amorphous Si18As17Te65
functional: ML-r2SCAN+rVV10
remark: a learned potential made the glass
⟨CN⟩: 3

Cu74Nb26 amorphous alloy
functional: ML-r²SCAN
remark: a learned potential made the glass
⟨CN⟩: 12

a-Ga29Ge12Se36Si23
functional: ML-r2SCAN+rVV10
remark: a learned potential made the glass
⟨CN⟩: 4

a-Sb15Se38Si40Te7
functional: ML-r2SCAN+rVV10
remark: a learned potential made the glass
⟨CN⟩: 3

a-Ge20Se72Ti8
functional: ML-r2SCAN+rVV10
remark: a learned potential made the glass
⟨CN⟩: 3

a-Ga12Ge21Se48Te19
functional: ML-r2SCAN+rVV10
remark: a learned potential made the glass
⟨CN⟩: 3

B5Ti64W31 amorphous alloy
functional: ML-r²SCAN
remark: a learned potential made the glass
⟨CN⟩: 12

amorphous Zr71W29
functional: ML-r²SCAN
remark: a learned potential made the glass
⟨CN⟩: 13